These calculated values have been blurred a little, so none is exact.

Evaluating the VBO (MoTeS relative to Mo0.5W0.5Te2) for Mo0.5W0.5Te2 on MoTeS (remark: this method failed a lab check: barrier for holes) with approximate r2SCAN+rVV10 with HSE06 band edges gives about -1.3 eV.
Approximate r2SCAN with HSE06 band edges puts the electron Schottky barrier for SiGe (001) with a Mg5Ga2 overlayer (remark: this method failed its lab check) at about 0.3 eV.
Within approximate r2SCAN (Ansatz, unrelaxed), the segregation energy with respect to a bulk site for the Si/amorphous Ti0.50Si0.50 interface (sample 19) with In in place of Si at site 4 of layer 2 (neighboring atoms: 1 Ti and 4 Si) comes to -0.61 eV.
As for substitutional P on the Si site (P_Si) in β-Si3N4 (remark: some electrons of P_Si(-3) may be the host's own), the transition level (-1/-3) above Ev with approximate PBE0 comes out at about 5.4 eV.
According to approximate HSE06 + SOC, the CBO (In0.375Ga0.625As relative to InAs0.3125P0.6875) for InAs0.3125P0.6875/In0.375Ga0.625As, coherently strained to (110)-oriented InP equals about -0.35 eV.
The approximate r2SCAN+rVV10 with HSE06 band edges data give the CBO (PtSeTe relative to MoSe2) for PtSeTe on MoSe2 as about 0.16 eV.
Approximate HSE06 + SOC | In0.4375Ga0.5625As/In0.4375Al0.3125Ga0.25As on InP(001) | VBO (In0.4375Ga0.5625As relative to In0.4375Al0.3125Ga0.25As) | about -0.10 eV
The approximate HSE06 number for the acceptor ionization energy (0/-1) of substitutional Ge on the Si site (Ge_Si) in quartz (SiO2) (P3221, no. 154) is about 7.2 eV.
With exchange and correlation described by approximate HSE06, the barrier to migration along the (0 0 1) plane for S migration by the vacancy mechanism in TiO2 (P42/mnm, rutile, on O's site, paired with a vacancy of O, charge +2) is about 1.78 eV.
